ML-r²SCAN with HSE06's shift gives amorphous Ag14Se86 (remark: a learned potential made the glass; this method failed a lab check) a predicted E_Tauc of 0.87 eV.
ML-r²SCAN gives TaAlTe₇W₇ (R3̄m) an unscreened plasma frequency of 1.14 eV.
ML-r²SCAN predicts that Mg₃TiRh₄ (P4/mmm) has a shear modulus of 74 GPa.
ML-r²SCAN predicts that Cs₆Rb₂ZrSnO₈ (Pc) has an average LTC at room temperature excluding isotope scattering, from r2SCAN Boltzmann transport calculations of 0.50 W m-1 K-1.
ML-r²SCAN gives Y₃Ir₄Cu₂ (C2/m) a compression modulus of 149 GPa.
ML-HSE06 with spin-orbit coupling gives HgMo₃Se₆ (P3̄m1) a predicted band gap E_g of 0.90 eV.
ML-r²SCAN predicts that Re8OsPt (Cccm) has a formation energy of -0.06 eV atom⁻¹.
ML-r²SCAN predicts that the (001) surface of LaRuOsSi2 (Cmme) has an E_surf of 1.52 J m⁻².
ML-r²SCAN+D3 predicts that melt-quenched amorphous Ga₆₀Te₇Se₃₃ (at.%) (remark: a learned potential made the glass) has a per-atom formation energy of -0.43 eV atom⁻¹.
ML-HSE06 with spin–orbit coupling predicts that the junction between In₀.₉₃₇₅Al₀.₀₆₂₅As₀.₈₇₅Sb₀.₁₂₅ and Hg₀.₁₂₅Cd₀.₃₁₂₅Mg₀.₅₆₂₅Se grown on In₀.₃₇₅Ga₀.₆₂₅As(001) (remark: this method failed a lab check) has a conduction band offset of Hg₀.₁₂₅Cd₀.₃₁₂₅Mg₀.₅₆₂₅Se with respect to In₀.₉₃₇₅Al₀.₀₆₂₅As₀.₈₇₅Sb₀.₁₂₅ of 0.40 eV.
ML-r²SCAN gives an amorphous SiO₂/HfO₂ gate stack with 75% Be–25% Ba oxide dipole layer (remark: a learned potential made the glass; this method failed a lab check; the HfO2 is largely crystalline) a ΔV_th of -0.417 V.
ML-r²SCAN+rVV10 gives melt-quenched amorphous As₁₄Te₂₂Se₂₂S₄₂ (at.%) (remark: a learned potential made the glass) a density (d) of 3.91 g/cc.